## Hf5Si3O16 (102) surface (No. 5)
ML-DFT (r2SCAN) results
E_surf: 1.41 J/m^2